Machine-learning estimates, not calculations

crystal & method & remark & result \\
\hline
Fm-3m Al(110) on P21/m Ir4Si5(001) & ML-estimated r2SCAN+rVV10 & - & work of separation (WoS) 2.89 J/m² \\
I-42m Ag2BaGeS4(100) on R3m InSe(0001) & ML-estimated r2SCAN+rVV10 & - & work of separation (WoS) 0.25 J/m² \\
MoC(10$\bar{1}$1) deposited on Ca(111) & ML-estimated r2SCAN+rVV10 & - & work of separation (WoS) 2.25 J/m² \\
Fe$_{3}$O$_{4}$(100) deposited on cubic GeTe(100) & ML-estimated r2SCAN+rVV10 & this method failed a lab check: work of separation & work of separation (WoS) 1.07 J/m² \\
Al(100) deposited on YAg(111) & ML-estimated r2SCAN+rVV10 & - & work of separation (WoS) 2.27 J/m² \\
P6222 TaGe2(10-10) on Pna21 MgGeN2(100) & ML-estimated r2SCAN+rVV10 & this method failed a lab check: work of separation & work of separation (WoS) 2.6 J/m² \\
BeS(110) deposited on Si(110) & ML-estimated r2SCAN+rVV10 & - & work of separation (WoS) 0.93 J/m² \\
LaGa$_{2}$(10$\bar{1}$1) deposited on ZrTe(11$\bar{2}$0) & ML-estimated r2SCAN+rVV10 & - & work of separation (WoS) 1.37 J/m² \\
HfSi(210) deposited on Ti$_{2}$O(0001) & ML-estimated r2SCAN+rVV10 & - & work of separation (WoS) 3.66 J/m² \\
R-3m HgIn(11-20) on P63mc KSnAs(10-10) & ML-estimated r2SCAN+rVV10 & this method failed a lab check: work of separation & work of separation (WoS) 0.8 J/m² \\
Cu$_{3}$Sn(021) deposited on LaGa$_{2}$(0001) & ML-estimated r2SCAN+rVV10 & - & work of separation (WoS) 2.36 J/m² \\
P63/mmc Re(0001) on C2/m Al2O3(100) & ML-estimated r2SCAN+rVV10 & this method failed a lab check: work of separation & work of separation (WoS) 0.86 J/m² \\
RhTe(10$\bar{1}$0) deposited on Y$_{2}$BiO$_{2}$(103) & ML-estimated r2SCAN+rVV10 & - & work of separation (WoS) 0.69 J/m² \\
Fm-3m Cu(100) on Pnma Ir2Si(010) & ML-estimated r2SCAN+rVV10 & - & work of separation (WoS) 4.2 J/m² \\
Ta$_{6}$S(10$\bar{1}$) deposited on YAlO$_{3}$(001) & ML-estimated r2SCAN+rVV10 & this method failed a lab check: work of separation & work of separation (WoS) 2.25 J/m² \\
LaH$_{2}$(111) deposited on NbAs(103) & ML-estimated r2SCAN+rVV10 & - & work of separation (WoS) 2.1 J/m² \\
P4/mmm CuAu(101) on Pa-3 ZnSe2(100) & ML-estimated r2SCAN+rVV10 & this method failed a lab check: work of separation & work of separation (WoS) 1.08 J/m² \\
AgCuS(001) deposited on BaCu$_{2}$O$_{2}$(112) & ML-estimated r2SCAN+rVV10 & - & work of separation (WoS) 1.29 J/m² \\
TaB(101) with a Pb(001) overlayer & ML-estimated r2SCAN+rVV10 & this method has passed no lab check, and failed one on pairs that react & interfacial cleavage energy 1.87 J/m² \\
CaMgC$_{2}$O$_{6}$(10$\bar{1}$4) deposited on AlNbO$_{4}$(20$\bar{1}$) & ML-estimated r2SCAN+rVV10 & - & work of separation (WoS) 0.67 J/m² \\
MgO(110) with a CuPd(110) overlayer & ML-estimated r2SCAN+rVV10 & this method failed a lab check: a work of adhesion's change between two substrates & interfacial cleavage energy 2.01 J/m² \\
Pm-3m MgPd(111) on R-3m YOF(0001) & ML-estimated r2SCAN+rVV10 & this method failed a lab check: work of separation & work of separation (WoS) 0.55 J/m² \\
TiSi$_{2}$(010) [Fddd] deposited on VNi$_{3}$(112) & ML-estimated r2SCAN+rVV10 & - & work of separation (WoS) 4.18 J/m² \\
TiN(001) on Ta-ended TaN(10−11) (tungsten carbide structure) & ML-estimated r2SCAN+rVV10 & this method has passed no lab check, and failed one on pairs that react & interfacial cleavage energy 2.73 J/m² \\